Machine-learning estimates, not calculations

When the orthorhombic Mo2C(101)/tetragonal Th2N2Te(101) interface is calculated with ML-estimated r2SCAN+rVV10 (remark: this method failed a lab check: work of separation), the ideal work of separation (W_sep) is 2.21 J/m^2.
We ran ML-estimated r2SCAN+rVV10 on the Ce(111)/Zr-terminated Zr2SnC(0001) interface (remark: this method has passed no lab check, and failed one on pairs that react) and found that its separation work is 2.65 J/m^2.
When P63/mmc Tm(0001) on P213 CoSi(110) is calculated with ML-estimated r2SCAN+rVV10, the ideal work of separation (W_sep) is 3.87 J/m^2.
We ran ML-estimated r2SCAN+rVV10 on the orthorhombic IrSi(101)/tetragonal Ba2ZrO4(001) interface (remark: this method failed a lab check: work of separation) and found that its ideal work of separation (W_sep) is 1.53 J/m^2.
We ran ML-estimated r2SCAN+rVV10 on the orthorhombic CaAg(111)/cubic Na2S(111) interface (remark: this method failed a lab check: work of separation) and found that its ideal work of separation (W_sep) is 0.54 J/m^2.
When the cubic CoCr2O4(111)/α-BiTaO4(010) interface is calculated with ML-estimated r2SCAN+rVV10, the ideal work of separation (W_sep) is 1.32 J/m^2.
When the cubic LuMg(110)/orthorhombic Ta3N5(001) interface is calculated with ML-estimated r2SCAN+rVV10 (remark: this method failed a lab check: work of separation), the ideal work of separation (W_sep) is 3.09 J/m^2.
When P63/mmc Os(0001) on P-62m Pd2Si(10-10) is calculated with ML-estimated r2SCAN+rVV10, the ideal work of separation (W_sep) is 4.08 J/m^2.
We ran ML-estimated r2SCAN+rVV10 on P4/mcc NbTe4(111) on Fm-3m Au(100) and found that its ideal work of separation (W_sep) is 1.28 J/m^2.
When the cubic BaO(100)/cubic SrZrO3(100) interface is calculated with ML-estimated r2SCAN+rVV10, the ideal work of separation (W_sep) is 0.9 J/m^2.
When the hexagonal Be(0001)/hexagonal WN(10-10) interface is calculated with ML-estimated r2SCAN+rVV10, the ideal work of separation (W_sep) is 1.91 J/m^2.
We ran ML-estimated r2SCAN+rVV10 on the cubic HoTl(110)/hexagonal Ni3N(10-11) interface and found that its ideal work of separation (W_sep) is 3.6 J/m^2.
We ran ML-estimated r2SCAN+rVV10 on R-3m RbLaS2(10-14) on F-43m CdTe(110) and found that its ideal work of separation (W_sep) is 0.44 J/m^2.
When the tetragonal YSi2(101)/monoclinic Cu2SiS3(010) interface is calculated with ML-estimated r2SCAN+rVV10 (remark: this method failed a lab check: work of separation), the ideal work of separation (W_sep) is 1.19 J/m^2.
When Pm-3m Ca3SnO(100) on Fm-3m CdO(100) is calculated with ML-estimated r2SCAN+rVV10, the ideal work of separation (W_sep) is 1.27 J/m^2.
When the α-V3S(110)/trirutile MgSb2O6(100) interface is calculated with ML-estimated r2SCAN+rVV10 (remark: this method failed a lab check: work of separation), the ideal work of separation (W_sep) is 3.4 J/m^2.
When the cubic TbHg(110)/cubic SrMnO3(110) interface is calculated with ML-estimated r2SCAN+rVV10 (remark: this method failed a lab check: work of separation), the ideal work of separation (W_sep) is 2.97 J/m^2.
We ran ML-estimated r2SCAN+rVV10 on P63/mcm Hf5Al3N(10-10) on P63/mmc CaIn2P2(10-10) (remark: this method failed a lab check: work of separation) and found that its ideal work of separation (W_sep) is 1.19 J/m^2.
We ran ML-estimated r2SCAN+rVV10 on the cubic Ca(100)/cubic ScS(100) interface and found that its ideal work of separation (W_sep) is 0.79 J/m^2.
We ran ML-estimated r2SCAN+rVV10 on the tetragonal Ta4N5(100)/tetragonal La2O2Te(101) interface (remark: this method failed a lab check: work of separation) and found that its ideal work of separation (W_sep) is 1.4 J/m^2.
We ran ML-estimated r2SCAN+rVV10 on the CuZn(110)/B-terminated AlB2(0001) interface (remark: this method has passed no lab check, and failed one on pairs that react) and found that its separation work is 2.82 J/m^2.
We ran ML-estimated r2SCAN+rVV10 on the tetragonal TiAl(101)/tetragonal Hf3Ge2(110) interface and found that its ideal work of separation (W_sep) is 3.59 J/m^2.
We ran ML-estimated r2SCAN+rVV10 on the α-Pt2Si(101)/tetragonal Ba2HfS4(001) interface (remark: this method failed a lab check: work of separation) and found that its ideal work of separation (W_sep) is 1.04 J/m^2.
When the fcc Ag(111)/monoclinic ZrSe3(001) interface is calculated with ML-estimated r2SCAN+rVV10 (remark: this method failed a lab check: work of separation), the ideal work of separation (W_sep) is 0.93 J/m^2.